These notes report only estimates from a machine-learned model of what the named methods would give, not calculations or measurements. Some random noise has been added.

The binding energy of the complex (> 0 is attractive) for neutral defects that ML-estimated HSE06 assigns to the N-Sn pair (N(i)–Sn(Si)) in zinc-blende Si0.5Ge0.5 (ordered alloy) is 0.45 eV.
Within ML-estimated r2SCAN, the relaxed separation energy per unit area for Mo (110)/ζ-Fe2N-type Mo2C (101) with 4.7e14 atoms/cm² of sulfur between film and substrate (remark: not checked against measurements) comes to 1.6 J/m^2.
Note on the Ag (111)/MnP-type NiGe (111) junction incorporating fluorine impurities at 8.6e14 cm⁻² (remark: this method has passed no lab check, and failed one on pairs that react): separation energy per unit area (after relaxation, impurity kept on the side that minimizes the energy) with ML-estimated r2SCAN+rVV10 is about 1.0 J/m^2.
As for one magnesium atom in place of a host W atom paired with silicon at a site normally held by S at nearest-neighbour distance in WS2 monolayer, the pair dissociation energy (energy needed to split the neutral pair into isolated neutral defects) with ML-estimated HSE06 comes out at about 1.0 eV.
In the ML-estimated HSE06 description of the Hf_i-Al_Ga associate in beta-Ga2O3 (C2/m), the pair binding energy for neutral pair from neutral constituents (positive if bound) is 0.7 eV.
ML-estimated r2SCAN predicts the relaxed film-substrate work of separation for the Sr (111)/Ta-ended ε-Fe2N-type Ta2N (10-11) interface with 9.4 atoms/nm² of titanium (remark: not checked against measurements) to be 1.31 J/m^2.
